Q: What does ML-r2SCAN+rVV10 give for the (1 0 0) surface of Sb2Te3 (antimony telluride) (No. 12) (from the bulk band edges)?
A: The ionization potential is 4.73 eV.

Task: estimate the ML-r2SCAN result for the (0 0 1) surface of stannite Ag2CdSnS4 (from the bulk band edges).
Answer: ionization potential 5.37 eV

Q: What does ML-HSE06 give for the (0 0 1) surface of SnSi2As3 (No. 12) (from the bulk band edges)?
A: The ionization potential is 5.13 eV.

Q: What does ML-HSE06 give for the (0 1 0) surface of In2S3 (indium sulfide) (No. 44) (from the bulk band edges)?
A: The ionization potential is 6.70 eV.

Q: What does ML-HSE06 give for the (101) surface of TlGa19As20 (I-4) (from the bulk band edges)?
A: The ionization potential is 5.14 eV.

Task: estimate the ML-r2SCAN result for the (010) surface of SmZrO2N (Pmn21) (from the bulk band edges) (remark: 4f levels left out).
Answer: ionization potential 5.13 eV

Q: What does ML-HSE06 give for the (1 1 0) surface of Cd2Au2O5 (No. 55) (from the bulk band edges)?
A: The ionization potential is 6.56 eV.

Q: What does ML-HSE06 give for the (1 0 0) surface of Ag2CdGeS4 (No. 33) (from the bulk band edges)?
A: The ionization potential is 6.53 eV.